Estimates, from a fitted model

Columns: ML-estimated band gap [eV]; ML-estimated Debye temperature [kelvin]; ML-estimated modulus of rigidity [gigapascals]
Tl0.8Cu0.2Se is 0.66 143 13.0
La3CuSnO6.94Se0.06 (space group P63) is 2.68 365 48.3
La2MgB6P2O18 is 7.54 558 53
Ba0.1Ca0.9RuO3 is 0.45 481 68
Cs10Zn4Ge4S17 is 3.42 170 9.2
DyTl2P2S7 is 2.51 195 14.4
Bi0.34Sb0.66SI is 1.70 145 11.9
Na2WSO6 is 4.38 308 20.3
holmium(III) selenide is 2.01 228 29.1
RbAg2PO4 is 3.11 238 17.4
InTm2Se4Cl is 1.78 208 24.4
Ca4MnS2I2Cl4 is 3.76 228 15.7
Cu3NbS3.79Se0.21 is 2.53 289 25.6
SrBi0.98Sb0.02Se3 is 0.73 186 20.6
Cs0.95K0.05Cd4Ga5S12 is 3.05 238 18.8
K2Sr5Nb6N2O26 is 3.35 401 42.6
Li6CdTe4 (space group P63mc) is 2.66 217 15.2
CaIr0.38Pt0.62O3 is 0.60 377 64
Sr1.96Co0.04TiMoO6 (space group C2/m) is 0.61 520 82
Er4Ta6O21 (space group I213) is 4.28 419 83
PtSe0.97I0.03 is 0.89 194 27.6
Ag9Bi13S24 is 0.66 178 19.0
GeSe1.98S0.02 is 2.36 180 12.6
Nd0.6Ho0.4VO4 (space group I41/amd) is 3.57 398 46.9